Surrogate-model predictions for real and hypothetical materials (not calculations).

When the Pt3Sn(111)/TiO2(110) (brookite structure) interface is calculated with ML-r2SCAN+rVV10 with HSE06 band edges, the electron barrier is 0.61 eV.

When Al(111) on MoO3(100) (molybdite structure) is calculated with ML-r2SCAN+rVV10 with HSE06 band edges, the electron barrier is 0.34 eV.